Machine-learning estimates, not calculations

Formula & Functional & Remark & Work of separation [J/m²] \\
\hline
Fm-3m Al(111) on Pmc21 ScAlN2(110) [wurtzite (10-10)] & ML-r2SCAN+rVV10 & this method failed a lab check: work of separation & 1.8 \\
hexagonal Co(0001) on a hexagonal Li3P(0001) substrate & ML-r2SCAN+rVV10 & this method failed a lab check: work of separation & 1.7 \\
orthorhombic Cu2CdGeS4(010) on a hexagonal Li3N(11-20) substrate & ML-r2SCAN+rVV10 & - & 1.6 \\
monoclinic ZrSe3(001) on a rhombohedral Bi2Te3(0001) substrate & ML-r2SCAN+rVV10 & - & 0.3 \\
Fm-3m Au(100) on P42/mnm MnF2(101) & ML-r2SCAN+rVV10 & this method failed a lab check: work of separation & 0.6 \\
trigonal Sb2Te(0001) on a tetragonal RuO2(110) substrate & ML-r2SCAN+rVV10 & - & 0.9 \\
hexagonal Ru(10-10) on an orthorhombic CsO(011) substrate & ML-r2SCAN+rVV10 & this method failed a lab check: work of separation & 0.7 \\
P21/m Ir4Si5(001) on P4/mmm Sr2Nb5O9(001) & ML-r2SCAN+rVV10 & - & 1.4 \\
hexagonal TaSi2(10-10) on a cubic SrTiO3(100) substrate & ML-r2SCAN+rVV10 & this method failed a lab check: work of separation & 2 \\
hexagonal Ho(0001) on a cubic BP(111)B substrate & ML-r2SCAN+rVV10 & this method failed a lab check: work of separation & 3.5 \\
tetragonal Mo3B2(201) on an orthorhombic Pt2Ge3(100) substrate & ML-r2SCAN+rVV10 & - & 3.3 \\
cubic Cu3Au(110) on a tetragonal HgCdTe2(100) [zincblende (110)] substrate & ML-r2SCAN+rVV10 & this method failed a lab check: work of separation & 1.4 \\
cubic Au(100) on a cubic MgAg(110) substrate & ML-r2SCAN+rVV10 & - & 2.6 \\
TiSi2(021) [Cmcm] on a cubic CaF2(110) substrate & ML-r2SCAN+rVV10 & this method failed a lab check: work of separation & 0.4 \\
Zr(0001) on a rutile-type TiO2(101) substrate & ML-r2SCAN+rVV10 & this method failed a lab check: a work of adhesion's change between two substrates & 2.9 \\
tetragonal FePt(101) on a cubic TbZn(100) substrate & ML-r2SCAN+rVV10 & - & 3.8 \\
I4/mcm Hf2Si(211) on Fm-3m Ca(100) & ML-r2SCAN+rVV10 & - & 1.8 \\
cubic Pt(110) on a cubic Pb(110) substrate & ML-r2SCAN+rVV10 & - & 2.9 \\
monoclinic InTaO4(010) on an orthorhombic ZrO2(100) substrate & ML-r2SCAN+rVV10 & - & 2.7 \\
tetragonal ZrAl3(001) on a tetragonal SrMoO4(001) substrate & ML-r2SCAN+rVV10 & this method failed a lab check: work of separation & 1.3 \\
trigonal Co2AlSi2(0001) on a trigonal MgBr2(0001) substrate & ML-r2SCAN+rVV10 & this method failed a lab check: work of separation & 0.3 \\
cubic Nb3Ge(111) on a hexagonal Tb(10-11) substrate & ML-r2SCAN+rVV10 & - & 3.2 \\
Zn(0001) on a ZnAl2O4(001) substrate & ML-r2SCAN+rVV10 & this method failed a lab check: a work of adhesion's change between two substrates & 0.5 \\
P63/mmc AuSn(10-11) on Pm-3m RuAl(110) & ML-r2SCAN+rVV10 & - & 2.8 \\